Estimates for ideal, clean interfaces

We ran ML-r2SCAN+rVV10 on PbFCl-type barium hydride bromide (001) on a cubic antiperovskite Ca3PN(110) substrate and found that its ideal work of separation (W_sep) is 0.3 J m⁻². We ran ML-r2SCAN+rVV10 on hexagonal titanium monoselenide (10-10) on a cubic V3Sn(100) substrate and found that its ideal work of separation (W_sep) is 2.1 J m⁻². When R-3m SrUO4(01-12) on R-3m TlBiTe2(0001) is calculated with ML-r2SCAN+rVV10, the ideal work of separation (W_sep) is 0.3 J m⁻². When rhombohedral PtTe(0001) on a cubic FeCo(110) substrate is calculated with ML-r2SCAN+rVV10, the ideal work of separation (W_sep) is 2 J m⁻². When cubic strontium telluride (100) on a trigonal lanthanum oxide (0001) substrate is calculated with ML-r2SCAN+rVV10, the ideal work of separation (W_sep) is 0.7 J m⁻². We ran ML-r2SCAN+rVV10 on tetragonal tantalum dioxide (110) on an antifluorite dirhodium phosphide (111) substrate and found that its ideal work of separation (W_sep) is 1.6 J m⁻². When fcc aluminum(111) on a hexagonal Sr3GaN3(0001) substrate is calculated with ML-r2SCAN+rVV10 (remark: this method failed a lab check: work of separation), the ideal work of separation (W_sep) is 1.6 J m⁻². We ran ML-r2SCAN+rVV10 on β-W(110) on a cubic cesium tellurium chloride (110) substrate (remark: this method failed a lab check: work of separation) and found that its ideal work of separation (W_sep) is 2.1 J m⁻².